Y3GaSc (space group C2/m, monoclinic), neutral missing Y atom, under yttrium-rich conditions
functional: ML-r2SCAN
formation enthalpy: 1.68 eV

lead bismuth oxyiodide (PbBiO2I) (space group I4mm, tetragonal), neutral missing Pb atom, under lead-rich conditions
functional: ML-r2SCAN
formation enthalpy: 4.21 eV

MnGd2O6 (space group I41/acd, tetragonal), neutral missing Gd atom, under gadolinium-rich conditions
functional: ML-r2SCAN
formation enthalpy: 13.00 eV

Ga2Sc11SiTe2Se2 (space group R-3m, rhombohedral), neutral missing Se atom, under selenium-rich conditions
functional: ML-r2SCAN
formation enthalpy: 4.50 eV

Bi2SiSe5 (space group P21/c, monoclinic), neutral missing Se atom, under selenium-rich conditions
functional: ML-r2SCAN+rVV10
formation enthalpy: 1.52 eV

Ti4O3N2 (space group C2/m, monoclinic), neutral missing O atom, under oxygen-rich conditions
functional: ML-r2SCAN
formation enthalpy: 5.38 eV

Cu3MgTmS4 (space group P-3m1, trigonal), neutral missing Mg atom, under magnesium-rich conditions
functional: ML-r2SCAN
formation enthalpy: 3.31 eV

Co7Ru13Nb8 (space group R3m, rhombohedral), neutral missing Nb atom, under niobium-rich conditions
functional: ML-r2SCAN
formation enthalpy: 2.76 eV